Nb2CS2 contact to 1L-BiOI by ML-r2SCAN+rVV10 with HSE06 band edges (remark: this method failed a lab check) => electron Schottky barrier 0.89 eV
monolayer PdS2 on Pt(110) by ML-r2SCAN+rVV10 with HSE06 band edges (remark: this method failed a lab check) => electron Schottky barrier 0.79 eV
Cd(0001) contact to 1L-SnS2 by ML-r2SCAN+rVV10 with HSE06 band edges (remark: this method failed a lab check) => electron Schottky barrier 0.12 eV
TiSe2 contact to 1L-Bi2Te3 by ML-r2SCAN+rVV10 with HSE06 band edges (remark: this method failed a lab check) => electron Schottky barrier 0.26 eV
Pd(100) contact to 1L-PbI2 by ML-r2SCAN+rVV10 with HSE06 band edges (remark: this method failed a lab check) => electron Schottky barrier 1.00 eV
monolayer Bi2Te3 on Sc(0001) by ML-r2SCAN+rVV10 with HSE06 band edges (remark: this method failed a lab check) => electron Schottky barrier -0.70 eV
monolayer phosphorene on Pt3Sn(111) by ML-r2SCAN+rVV10 with HSE06 band edges (remark: this method failed a lab check) => electron Schottky barrier 0.44 eV
monolayer MoSi2N4 on MoSi2(110) by ML-r2SCAN+rVV10 with HSE06 band edges (remark: this method failed a lab check) => electron Schottky barrier 0.24 eV
NiSi2(111) contact to 1L-GaS by ML-r2SCAN+rVV10 with HSE06 band edges (remark: this method failed a lab check) => electron Schottky barrier 0.97 eV
Nb(100) contact to 1L-MoSi2N4 by ML-r2SCAN+rVV10 with HSE06 band edges (remark: this method failed a lab check) => electron Schottky barrier -0.04 eV
MoSi2(110) contact to 1L-MoSSe (Se side down) by ML-r2SCAN+rVV10 with HSE06 band edges (remark: this method failed a lab check) => electron Schottky barrier 0.65 eV
Sn(101) contact to 1L-BiOCl by ML-r2SCAN+rVV10 with HSE06 band edges (remark: this method failed a lab check) => electron Schottky barrier -0.25 eV
monolayer WSi2N4 on TiC(100) by ML-r2SCAN+rVV10 with HSE06 band edges (remark: this method failed a lab check) => electron Schottky barrier 1.39 eV
monolayer WS2 on CuZn(110) by ML-r2SCAN+rVV10 with HSE06 band edges (remark: this method failed a lab check) => electron Schottky barrier 0.56 eV
monolayer Sb2Te3 on VSe2 by ML-r2SCAN+rVV10 with HSE06 band edges (remark: this method failed a lab check) => electron Schottky barrier 0.42 eV
TiSe2 contact to 1L-WSi2N4 by ML-r2SCAN+rVV10 with HSE06 band edges (remark: this method failed a lab check) => electron Schottky barrier 2.32 eV
TiN(100) contact to 1L-ZrSe2 by ML-r2SCAN+rVV10 with HSE06 band edges (remark: this method failed a lab check) => electron Schottky barrier 0.18 eV
TiN(110) contact to 1L-WSe2 by ML-r2SCAN+rVV10 with HSE06 band edges (remark: this method failed a lab check) => electron Schottky barrier 0.41 eV
Pt3Sn(111) contact to 1L-BiOBr by ML-r2SCAN+rVV10 with HSE06 band edges (remark: this method failed a lab check) => electron Schottky barrier 0.09 eV
HfN(100) contact to 1L-BiOCl by ML-r2SCAN+rVV10 with HSE06 band edges (remark: this method failed a lab check) => electron Schottky barrier -0.78 eV
monolayer PbI2 on Re(0001) by ML-r2SCAN+rVV10 with HSE06 band edges (remark: this method failed a lab check) => electron Schottky barrier -0.09 eV
monolayer InSe on NiAl(110) by ML-r2SCAN+rVV10 with HSE06 band edges (remark: this method failed a lab check) => electron Schottky barrier 0.49 eV
Re(0001) contact to 1L-BiOBr by ML-r2SCAN+rVV10 with HSE06 band edges (remark: this method failed a lab check) => electron Schottky barrier -0.53 eV
Ag(111) contact to 1L-ZrS2 by ML-r2SCAN+rVV10 with HSE06 band edges (remark: this method failed a lab check) => electron Schottky barrier 0.29 eV
Al(111) contact to 1L-SnSe2 by ML-r2SCAN+rVV10 with HSE06 band edges (remark: this method failed a lab check) => electron Schottky barrier 0.43 eV
Cu(111) contact to 1L-MoS2 by ML-r2SCAN+rVV10 with HSE06 band edges (remark: this method failed a lab check) => electron Schottky barrier 0.50 eV
monolayer PdSe2 on PdBi2 by ML-r2SCAN+rVV10 with HSE06 band edges (remark: this method failed a lab check) => electron Schottky barrier 0.62 eV
Ir(111) contact to 1L-ZrS2 by ML-r2SCAN+rVV10 with HSE06 band edges (remark: this method failed a lab check) => electron Schottky barrier 0.67 eV
1T-TaSe2 contact to 1L-BiOCl by ML-r2SCAN+rVV10 with HSE06 band edges (remark: this method failed a lab check) => electron Schottky barrier 0.37 eV
monolayer PbI2 on Pb(110) by ML-r2SCAN+rVV10 with HSE06 band edges (remark: this method failed a lab check) => electron Schottky barrier -0.28 eV
Au(100) contact to 1L-GaSe by ML-r2SCAN+rVV10 with HSE06 band edges (remark: this method failed a lab check) => electron Schottky barrier 0.99 eV
monolayer ZrS3 on Os(10-10) by ML-r2SCAN+rVV10 with HSE06 band edges (remark: this method failed a lab check) => electron Schottky barrier 0.19 eV